Estimated by a model fitted to DFT

Crystal, Case, Method, Remark, (0/1+) CTL below the CBM [eV]
4H-silicon carbide, (Ti_Si–Se_C) defect complex, ML-estimated HSE, shallow levels aren't counted, 0.54